# Predictions of a model fitted to DFT for possibly hypothetical materials (not calculations)

- Fe2Si4ZnAl in P4/mmm: ML-r²SCAN elastic shear modulus 83 GPa